A fitted model's guesses for known or invented materials (not first-principles results):

| Compound | Space group | Functional | Result |
|---|---|---|---|
| Nb4AgGaC2 | P-6m2, no. 187 | ML-r²SCAN, quasi-harmonic to first order | mean linear thermal expansion at 300 K by r2SCAN 7.3 10⁻⁶/K |
| ThMoN | P4/nmm, no. 129 | ML-r²SCAN, quasi-harmonic to first order | mean linear thermal expansion at 300 K by r2SCAN 6.2 10⁻⁶/K |
| Cu3NiSn2Te2 | P1, no. 1 | ML-r²SCAN, quasi-harmonic to first order | mean linear thermal expansion at 300 K by r2SCAN 15.6 10⁻⁶/K |
| Y18Zn15SnIr2 | R-3m, no. 166 | ML-r²SCAN, quasi-harmonic to first order | mean linear thermal expansion at 300 K by r2SCAN 13.1 10⁻⁶/K |
| V3Ga3Tc2Ru4 | C2/m | ML-r²SCAN, quasi-harmonic to first order | mean linear thermal expansion at 300 K by r2SCAN 7.2 10⁻⁶/K |
| Tm3Al4Si6C2 | P6/mmm, no. 191 | ML-r²SCAN, quasi-harmonic to first order | mean linear thermal expansion at 300 K by r2SCAN 9.5 10⁻⁶/K |
| MoP2O7 | P2_1, no. 4 | ML-r²SCAN, quasi-harmonic to first order | mean linear thermal expansion at 300 K by r2SCAN 5.3 10⁻⁶/K |
| rhodium vanadate | Pmn2_1, no. 31 | ML-r²SCAN | mean linear thermal expansion at 300 K 5.5 ppm/K |
| SrScFePPd3 | P4/nmm | ML-r²SCAN, quasi-harmonic to first order | mean linear thermal expansion at 300 K by r2SCAN 13.4 10⁻⁶/K |
| Na5Nd3Bi2O10 | P-1, no. 2 | ML-r²SCAN+rVV10, quasi-harmonic to first order | mean linear thermal expansion at 300 K by r2SCAN 8.4 10⁻⁶/K |
| Ti2Al2SiO9 | R3, no. 146 | ML-r²SCAN | mean linear thermal expansion at 300 K 3.9 ppm/K |
| Ni2W3S8 | P6_3mc, no. 186 | ML-r²SCAN+U | mean linear thermal expansion at 300 K 7.6 ppm/K |
| WPd | P-6m2, no. 187 | ML-r²SCAN, quasi-harmonic to first order | mean linear thermal expansion at 300 K by r2SCAN 7.7 10⁻⁶/K |
| Ni3Sn | Pm-3m, no. 221 | ML-r²SCAN, quasi-harmonic to first order | mean linear thermal expansion at 300 K by r2SCAN 12.4 10⁻⁶/K |
| LiHf2N3 | Immm, no. 71 | ML-r²SCAN, quasi-harmonic to first order | mean linear thermal expansion at 300 K by r2SCAN 9.3 10⁻⁶/K |
| HgAs3Au2C3 | Imma, no. 74 | ML-r²SCAN+rVV10, quasi-harmonic to first order | mean linear thermal expansion at 300 K by r2SCAN 10.3 10⁻⁶/K |
| Ti3As4 | Immm, no. 71 | ML-r²SCAN | mean linear thermal expansion at 300 K 11.3 ppm/K |
| YTh2Pd6Se3O11 | P6/mmm, no. 191 | ML-r²SCAN | mean linear thermal expansion at 300 K 6.5 ppm/K |
| KAuIn3Pb | Fmmm | ML-r²SCAN, quasi-harmonic to first order | mean linear thermal expansion at 300 K by r2SCAN 23.8 10⁻⁶/K |
| Ca21La3Al8C7N | P4mm, no. 99 | ML-r²SCAN, quasi-harmonic to first order | mean linear thermal expansion at 300 K by r2SCAN 12.8 10⁻⁶/K |
| Hf2ZrGeO8 | I-42m, no. 121 | ML-r²SCAN, quasi-harmonic to first order | mean linear thermal expansion at 300 K by r2SCAN 6.5 10⁻⁶/K |
| Li6MgGeO9 | P-31c, no. 163 | ML-r²SCAN | mean linear thermal expansion at 300 K 20.3 ppm/K |
| Na7Y6Te2Rh | R3m, no. 160 | ML-r²SCAN | mean linear thermal expansion at 300 K 24.2 ppm/K |
| AmV3Bi2C3O6 | R-3m | ML-r²SCAN, quasi-harmonic to first order | mean linear thermal expansion at 300 K by r2SCAN 7.2 10⁻⁶/K |
| hafnium monosilicide | Pnma, no. 62 | ML-r²SCAN, quasi-harmonic to first order | mean linear thermal expansion at 300 K by r2SCAN 7.3 10⁻⁶/K |
| CaHgTe2 | R-3m, no. 166 | ML-r²SCAN+rVV10, quasi-harmonic to first order | mean linear thermal expansion at 300 K by r2SCAN 13.9 10⁻⁶/K |
| TcSb2 | Pnnm, no. 58 | ML-r²SCAN | mean linear thermal expansion at 300 K 7.7 ppm/K |
| Sr2ZnGe2OS6 | P-6c2, no. 188 | ML-r²SCAN | mean linear thermal expansion at 300 K 11.3 ppm/K |
| Ba2CaLaYTeSe9 | P-1 | ML-r²SCAN, quasi-harmonic to first order | mean linear thermal expansion at 300 K by r2SCAN 14.9 10⁻⁶/K |
| Mo2Lu2C | P6_3/mmc, no. 194 | ML-r²SCAN | mean linear thermal expansion at 300 K 6.5 ppm/K |
| CrFe2As6 | P2/m, no. 10 | ML-r²SCAN | mean linear thermal expansion at 300 K 9.6 ppm/K |
| ErNi4Ge | Cmmm | ML-r²SCAN | mean linear thermal expansion at 300 K 11.1 ppm/K |